These calculated values have been blurred a little, so none is exact

rock-salt MgO, Sc-on-Mg substitution in the first coordination shell of a single N atom replacing O | approximate HSE06 | pair binding energy (N_O(-1) + Sc_Mg(+1) → N_O–Sc_Mg(0)) 0.86 eV